Estimates, from a fitted model

ML-estimated fundamental gap [eV]:
Mn₀.₆₁Zn₀.₃₉SiN₂ 3.70
Sb₃.₀₈Te₁.₉S₀.₉₂Se₀.₁ 0.45
Sr₁.₉₈Ca₀.₀₂NiMoO₆ 2.09
Ga₀.₉₅Al₀.₀₅N 3.43
ReNCl 1.52
Ti₀.₄Ge₀.₆O₂ 3.43
Cs₂CdSn₃Te₈ 1.18
Na₂Se₅Sn₂ 1.99
Ti0.9Ni0.1Br2 [P-3m1] 1.65
MnHO₄ 1.99
HoGaO₃ 5.09
Na₂Al₂SnS₆ 2.87
Sb₂SiS₅ [Cmc2₁] 2.05
BaAl₂C₂ 1.39
Cs₄CdSb₂F₁₂ [R3̄m] 5.03
CrBr 1.96
CsSr₂Pr₀.₀₆B₂.₉₄O₇ 5.43
Ba₃Ta₄Al₈Se₁₁S₁₄ 1.96
K0.08Rb0.92YS2 [R-3m] 3.99
CsScTe2O6 3.95
CaZrO0.2S2.8 2.23
Mn₄.₉₈Sr₀.₀₂P₆H₆O₁₈ 5.36
LaCuFeSe3 0.85
CdBiS1.99O0.01Br 1.86